Surrogate-model predictions

## β-Ga2O3 [C2/m], single Mo atom replacing Ga immediately neighbouring the O interstitial
ML-HSE06 results
remark: shallow levels aren't counted
ε(0/-1) measured down from the conduction band edge: 1.1 eV

## InGaZnO4 [P2/m], Si on Zn's site next to interstitial Fe, an ordered alloy
estimated HSE06 results
neutral binding energy: 0.14 eV

## SnO [P4/nmm], hafnium migration by the interstitial mechanism, tetragonal, charge 0
ML-predicted HSE06 results
diffusion barrier: 1.28 eV

## 2H-MoS2 [P63/mmc], K_Mo-H_i pair
ML-estimated HSE06 results
remark: shallow levels aren't counted
thermodynamic 0/-1 level above the valence band: 0.45 eV

## wurtzite AlN [P63mc], extra, interstitial H atom beside I in place of one N atom
ML-predicted HSE06 results
complex binding energy for total charge +3: -0.79 eV

## LaAlO3 [R-3c], migration of interstitial Fe, rhombohedral, charge +2
ML-HSE06 results
migration barrier: 2.12 eV

## bixbyite In2O3, substitutional Na on the In site immediately neighbouring Be at a site normally held by In
ML-estimated HSE06 results
binding energy of the pair in charge state 0: 1.64 eV

## B1 MgO, interstitial Cu atom next to substitutional Zr on the Mg site
ML-predicted HSE06 results
binding energy (positive if they attract) (Zr_Mg(0) + Cu_i(0) → Zr_Mg–Cu_i(0)): 1.25 eV